Estimates, from a fitted model

For each compound: ML-estimated mean atomic volume [Å³]; ML-estimated incompressibility [GPa]
Nd2As3H3S9 20.6 31.5
BrH5LaC5O9S2 13.18 23.5
phosphorus monoxide (PO) 16.57 12.5
AlSmSr2Te5 33.2 34.0
Nb2Cu3PSe11 23.8 28.9
Ti4Ba3Si4 24.4 46.5
Rb2P2Br2O5 21.2 19.6
Ni2Ga2Sm 16.73 101